Surrogate-model predictions

Crystal; Method; Work of separation [J/m²]
Mg(10-10)/Ag(110) interface; ML-r²SCAN+rVV10; 1.78
Cu(111)/Bi(01-15) interface; ML-r²SCAN+rVV10; 1.49
InGaN2(010) [wurtzite (10-10)]/rhombohedral BaTiO3(11-20) interface; ML-r²SCAN+rVV10; 1.78
SnO(001)/SmSF(001) interface; ML-r²SCAN+rVV10; 0.61